compound; space group; theory; unscreened plasma energy of free electrons [eV]
Ti5In2Al2; Cmce; ML-r2SCAN; 1.86
SrMgAg4; P42nm; ML-r2SCAN; 5.44
Zn3FeIr4; Pmmm; ML-r2SCAN; 5.11
V3Rh4Au; P4/mmm; ML-r2SCAN; 4.09
Nb3O; Pm-3n; ML-r2SCAN; 4.39
Sc4GeS2Se; P2/m; ML-r2SCAN; 4.16
La2Pt6Si; C2/m; ML-r2SCAN; 3.69
Ni3As6P2Au; R-3; ML-r2SCAN; 2.98
Cr4B3; C2/m; ML-r2SCAN; 3.24
La3Pt4In4; Immm; ML-r2SCAN; 3.46
Ta4NbMo; C2/m; ML-r2SCAN; 6.75
LaRuGa6; P4/mmm; ML-r2SCAN; 4.88
Co5SnB2; I4/mcm; ML-r2SCAN; 3.03
La5Au5Si; P-6m2; ML-r2SCAN; 2.39
Rh5InAl2; Pbam; ML-r2SCAN; 3.07
CsGa4; Imma; ML-r2SCAN; 3.63
Hf4PdN2; Cmcm; ML-r2SCAN; 3.52
Y2NiZn7; P-4m2; ML-r2SCAN; 5.69
TaPtMg; P-62m; ML-r2SCAN; 3.43
Co6V7; Aem2; ML-r2SCAN; 2.08
Ti4WRu5; P4/mmm; ML-r2SCAN; 3.88
ScTa2N2; C2/c; ML-r2SCAN; 3.46
TiTa2Ag6; C222; ML-r2SCAN; 3.88
Te4Co3Ir; Pmm2; ML-r2SCAN; 2.04
Zr3MnGa2C2; P3m1; ML-r2SCAN; 2.77
HfZn2Ge; P4/mmm; ML-r2SCAN; 6.39
Bi2FeTe5; I4/mmm; ML-r2SCAN+rVV10; 3.10
YMgAgAu; F-43m; ML-r2SCAN; 5.96
YNiGaAl3; Cmcm; ML-r2SCAN; 4.37
La3Zr2Pd3; I4/mmm; ML-r2SCAN; 3.57
Ca4MgAlNi2; Cmce; ML-r2SCAN; 3.20
Sr2GeGa7; P-4m2; ML-r2SCAN; 5.24